Properties predicted by machine learning for real and hypothetical materials

We ran ML-r2SCAN+rVV10 on Ag₆TlNb₃K₂Se₁₂ (P1, No. 1) (remark: without LO-TO splitting) and found that its highest-frequency Γ mode without LO–TO splitting is 313 cm^-1.